Surrogate-model predictions

NiAl(110) on BaSO4(100) (baryte structure) was studied in surrogate r2SCAN+rVV10 (remark: this method failed a lab check: a work of adhesion's change between two substrates), where its interface separation energy equals 0.49 J m⁻².
Within surrogate r2SCAN+rVV10, Gd₂BiO₂(001) [I4/mmm] on a BN(100) [F4̄3m] substrate (remark: this method failed a lab check: work of separation) is found to have a work of separation per unit area of 3.14 J m⁻².
TiO(201) [C2/m] on a CsF(100) [Fm3̄m] substrate was studied in surrogate r2SCAN+rVV10 (remark: this method failed a lab check: work of separation), where its work of separation per unit area equals 1.21 J m⁻².
Bi₂O₂Te(101) [I4/mmm] on a ZrSiO₄(100) [I4₁/amd] substrate was studied in surrogate r2SCAN+rVV10, where its work of separation per unit area equals 0.53 J m⁻².
Within surrogate r2SCAN+rVV10, Si(111) [Fd3̄m] on a SrGa₂Te₄(110) [Cccm] substrate is found to have a work of separation per unit area of 1.55 J m⁻².
Within surrogate r2SCAN+rVV10, TmAu(111) [Pm3̄m] on a BAs(110) [F4̄3m] substrate (remark: this method failed a lab check: work of separation) is found to have a work of separation per unit area of 2.14 J m⁻².
Within surrogate r2SCAN+rVV10, Au(111) [Fm3̄m] on an YbIn(100) [Pm3̄m] substrate is found to have a work of separation per unit area of 2.74 J m⁻².
NiAl(110) [Pm3̄m] on a ScTe(101̄0) [P6₃/mmc] substrate was studied in surrogate r2SCAN+rVV10, where its work of separation per unit area equals 0.99 J m⁻².
Within surrogate r2SCAN+rVV10, Nb(110) [Im3̄m] on a TiPtGe(110) [F4̄3m] substrate (remark: this method failed a lab check: work of separation) is found to have a work of separation per unit area of 3.91 J m⁻².
ScAl₃(110) [Pm3̄m] on a Ho(101̄0) [P6₃/mmc] substrate was studied in surrogate r2SCAN+rVV10, where its work of separation per unit area equals 2.72 J m⁻².
YMg(110) [Pm3̄m] on a GdTaO₄(001) [P2/c] substrate was studied in surrogate r2SCAN+rVV10 (remark: this method failed a lab check: work of separation), where its work of separation per unit area equals 1.6 J m⁻².
Within surrogate r2SCAN+rVV10, TmAu(111) [Pm3̄m] on a BaCu₂Se₂(101) [Pnma] substrate (remark: this method failed a lab check: work of separation) is found to have a work of separation per unit area of 2.04 J m⁻².